Learned estimates of DFT results for possibly hypothetical materials

Compound; Symmetry; System; Functional; Remark; Result
Al2CLu6; P4/mmm, no. 123; -; ML-DFT (r2SCAN); -; resistivity at 300 K 61 μΩ cm
amorphous germanium strontium oxynitride (Ge0.6Sr0.4O1.286N0.209); -; -; ML-DFT (r2SCAN); a learned potential made the glass; predicted gap with tail states 3.03 eV
β-Al0.75In0.25GaO3/β-Sc0.25In0.25Lu1.5O3 interface, strained to β-Al1.5In0.25Ga0.25O3 (010); -; -; an ML model of a dielectric-dependent hybrid + SOC; this method failed a lab check; hole barrier from the first layer into the second -0.67 eV
a-La0.5Ti0.28Al0.22O1.64; -; -; ML-r2SCAN+rVV10; a learned potential made the glass; formation energy -3.56 eV/atom
amorphous zinc tin indium oxide (Sn/(Zn+Sn+In) = 0.38, In/(Zn+Sn+In) = 0.2); -; -; ML-r2SCAN+rVV10; a learned potential made the glass; density 6.38 g/cm³
monoclinic HfSe3(001)/orthorhombic AlGaN2(100) [wurtzite (11-20)]; -; -; ML-r2SCAN+rVV10; this method failed a lab check; work of separation 0.43 J/m²
As2InRb3 (01-12) surface; P3, no. 143; -; ML-r2SCAN+rVV10; -; ionization potential 2.32 eV
CuGa2/diamond(001) Schottky contact; -; -; ML-r2SCAN with HSE06 band edges; this method failed a lab check; electron barrier 4.70 eV
CuSn2PSe2; I-4m2; -; ML-hybrid DFT (HSE06); -; electronic permittivity 12.1
a-Ni0.55N0.23W0.16Ir0.06; -; -; ML-DFT (r2SCAN); a learned potential made the glass; density 11.38 g/cm³
InO4Sc (010) surface; Cm, no. 8; -; an ML model of the study of adsorption in HSE06 (starting from r2SCAN+rVV10's structures); -; adsorption energy of CO by HSE06 -1.08 eV
V5N4; P-1; (01-3) surface; ML-DFT (r2SCAN); -; work function 3.45 eV
La2Ni5Zn5 (013) surface; Pmmm, no. 47; -; ML-DFT (r2SCAN); -; surface energy 1.35 J/m2
AlGe2Si2As; P3m1; -; ML-DFT (r2SCAN); -; electronic permittivity 11.6
Cu3GdO6Sc2; Cm, no. 8; -; ML-r2SCAN+U; -; electron effective mass 1.33 m_e
PbZr0.25Ti0.75O3/Ba0.5Pb0.5HfO3 interface, strained to BaSnO3 (001); -; -; an ML model of a dielectric-dependent hybrid + SOC; this method failed a lab check; hole barrier from the first layer into the second 0.41 eV